Machine-learning estimates, not calculations

Pm-3m NdHg(110) on C2/m TaSb2(001); surrogate r2SCAN+rVV10; ideal work of separation 2.46 J/m²
fcc Ni (111) deposited on tetragonal Nb<sub>5</sub>Si<sub>3</sub> (110); surrogate r2SCAN+rVV10; ideal work of separation 4.15 J/m²
Fm-3m ScSe(100) on P-3m1 AgScSe2(10-12); surrogate r2SCAN+rVV10 (remark: this method failed a lab check: work of separation); ideal work of separation 0.86 J/m²
hexagonal ZrB<sub>2</sub> (0001) deposited on cubic AgCl (100); surrogate r2SCAN+rVV10 (remark: this method failed a lab check: work of separation); ideal work of separation 2.76 J/m²
hexagonal Ho (0001) deposited on orthorhombic PtSi (100); surrogate r2SCAN+rVV10; ideal work of separation 4.08 J/m²
C15 YNi<sub>2</sub> (111) deposited on γ′-Cu<sub>3</sub>Al (001); surrogate r2SCAN+rVV10; ideal work of separation 3.27 J/m²
A15 Cr<sub>3</sub>Si (100) deposited on ε-GaSe (0001); surrogate r2SCAN+rVV10 (remark: this method failed a lab check: work of separation); ideal work of separation 1.31 J/m²
P63/mmc PtSn(10-11) on I4/mmm MoSi2(101); surrogate r2SCAN+rVV10; ideal work of separation 2.73 J/m²
Cmcm SrSn(001) on Cc Ga2Se3(010); surrogate r2SCAN+rVV10 (remark: this method failed a lab check: work of separation); ideal work of separation 1.11 J/m²
P6/mmm LaZn5(10-10) on P63/mmc Mo2GaC(0001); surrogate r2SCAN+rVV10; ideal work of separation 3.8 J/m²
tetragonal ZrO<sub>2</sub> (101) deposited on hexagonal BN (0001); surrogate r2SCAN+rVV10; ideal work of separation 0.36 J/m²
hexagonal Ru (10-10) deposited on monoclinic MoO<sub>2</sub> (10-1); surrogate r2SCAN+rVV10; ideal work of separation 2.38 J/m²
Fm-3m ThP(100) on R-3m Cs2O(0001); surrogate r2SCAN+rVV10 (remark: this method failed a lab check: work of separation); ideal work of separation 0.33 J/m²
cubic BaMoO<sub>3</sub> (110) deposited on hexagonal SrIn<sub>2</sub>P<sub>2</sub> (10-10); surrogate r2SCAN+rVV10 (remark: this method failed a lab check: work of separation); ideal work of separation 0.84 J/m²
Pm-3m TiRe(110) on I-42d CdSnAs2(101); surrogate r2SCAN+rVV10 (remark: this method failed a lab check: work of separation); ideal work of separation 2.77 J/m²
orthorhombic BaI<sub>2</sub> (100) deposited on orthorhombic Rb<sub>2</sub>PtS<sub>2</sub> (001); surrogate r2SCAN+rVV10; ideal work of separation 0.33 J/m²
cubic YPt<sub>3</sub> (111) deposited on trigonal HfTe<sub>2</sub> (0001); surrogate r2SCAN+rVV10; ideal work of separation 1.23 J/m²
bcc Nb (111) deposited on cubic NaBr (100); surrogate r2SCAN+rVV10 (remark: this method failed a lab check: work of separation); ideal work of separation 0.72 J/m²
I-42d MgGeAs2(110) on Pbam Bi2Al4O9(100); surrogate r2SCAN+rVV10; ideal work of separation 0.73 J/m²
trigonal HfTe<sub>2</sub> (0001) deposited on hexagonal Mn<sub>5</sub>Ge<sub>3</sub> (10-10); surrogate r2SCAN+rVV10; ideal work of separation 0.65 J/m²
cubic TiW (110) [bcc (110)] deposited on cubic Sc<sub>3</sub>InN (110); surrogate r2SCAN+rVV10; ideal work of separation 2.63 J/m²
tetragonal MgF<sub>2</sub> (101) deposited on monoclinic Te<sub>2</sub>O<sub>5</sub> (001); surrogate r2SCAN+rVV10; ideal work of separation 0.98 J/m²
P6/mmm BaAg5(0001) on R-3c Fe2O3(0001); surrogate r2SCAN+rVV10 (remark: this method failed a lab check: work of separation); ideal work of separation 2.06 J/m²
D03 Fe<sub>3</sub>Si (110) deposited on tetragonal Pd<sub>4</sub>Se (100); surrogate r2SCAN+rVV10; ideal work of separation 3.95 J/m²